In place of calculations or measurements, all entries below give a machine-learned model's estimate of what the named method would yield. Some random noise has been added.

For the minimum segregation energy (interface minus semiconductor interior, at the most favourable site) for one Mg atom in place of a host Si atom at the plane of contact between Li and SiGe(110) (remark: an idealized interface), the estimated r2SCAN value is -1.7 eV.
Our estimated r2SCAN estimate of the segregation energy (best interface site versus semiconductor bulk, negative values favour pile-up) for interstitial S sitting between the Rh2Ge film and the SiGe(100) surface (remark: an idealized interface) is -2.1 eV.
Here the segregation energy per atom (most stable interface position minus a position inside the semiconductor) for the ZrGe/Si(100) heterointerface hosting the Fe interstitial (remark: an idealized interface) is given by estimated r2SCAN as about -2.4 eV.
For reference, the estimated r2SCAN segregation energy (negative when the best interface site is more stable than a site inside the semiconductor) for the Ta interstitial at the interface between Ti3Au (relaxed from COD 1510314) and Ge(110) (remark: an idealized interface) is about -3.6 eV.
Within estimated r2SCAN, the segregation energy (negative when the best interface site is more stable than a site inside the semiconductor) for an interstitial Mn atom at the interface of Si(111) with an overlayer of HfRh (remark: an idealized interface) comes to about -2.46 eV.
For a substitutional Sb atom sitting between the Mo8P5 film and the Si(111) surface (remark: an idealized interface), estimated r2SCAN gives the segregation energy (final minus initial energy as the dopant leaves the semiconductor interior for the best interface site) as -1.67 eV.
Turning to the N_i defect at the buried interface of ScIr-covered Si(110) (remark: an idealized interface), the estimated r2SCAN solute segregation energy (energy with the dopant at its preferred interface site less that with it in the semiconductor) amounts to -1.51 eV.
The estimated r2SCAN prediction for the segregation energy (best interface site versus semiconductor bulk, negative values favour pile-up) of the S_Si substitutional defect in the interfacial region of Mo3Ga (relaxed from COD 4003990)/Si(100) (remark: an idealized interface) is -2.6 eV.
Density functional theory with estimated r2SCAN puts the minimum segregation energy (interface minus semiconductor interior, at the most favourable site) for a single C interstitial in the interfacial region of HfO2/Ge(100) (remark: an idealized interface; a learned potential made the glass) at about -0.96 eV.
Based on estimated r2SCAN, the segregation energy (final minus initial energy as the dopant leaves the semiconductor interior for the best interface site) for the Ni_i defect located at the Ge(110)/CaSi boundary (remark: an idealized interface) is estimated at -0.6 eV.
In the estimated r2SCAN description of N on a host lattice site sitting between the TaNi2 (relaxed from COD 1522278) film and the SiGe(100) surface (remark: an idealized interface), the dopant segregation energy is -3.79 eV.
For the Ti_i defect at the boundary between Si(100) and a film of Ta0.7La0.3O2.2 (remark: an idealized interface; a learned potential made the glass), the segregation energy per atom (most stable interface position minus a position inside the semiconductor) expected from estimated r2SCAN is about -1.4 eV.
Turning to one Mo atom in an interstitial position at the buried interface of Ca5Si3 (relaxed from COD 1525743)-covered Ge(111) (remark: an idealized interface), the estimated r2SCAN interface segregation energy amounts to about -0.8 eV.
With estimated r2SCAN, the segregation energy (negative when the best interface site is more stable than a site inside the semiconductor) for one Mn atom in an interstitial position at the Ge(111) face beneath a layer of Ir2Si (Co2Si type) (remark: an idealized interface) is -2.8 eV.
The dopant segregation energy (positive if the dopant prefers the semiconductor interior to every interface site) for the Ta0.7Ga0.3O2.2/Si(100) interface with the Pd_i defect (remark: an idealized interface; a learned potential made the glass), according to estimated r2SCAN, is -1.2 eV.
With estimated r2SCAN, the bulk-to-interface segregation energy for an interface between Cd (hcp) and Si(110) containing an extra N atom between lattice sites (remark: an idealized interface) is -1.4 eV.
The predicted bulk-to-interface segregation energy for the PtZn/SiGe(110) interface with Sb substituting for Si (remark: an idealized interface), using estimated r2SCAN, is -0.9 eV.
